Machine-learning estimates, not calculations

Compound & Theory & Interfacial work of separation [J m-2] \\
\hline
R-3m Ba3As2O8(01-12) on Pnnm InS(100) & surrogate r²SCAN+rVV10 & 0.5 \\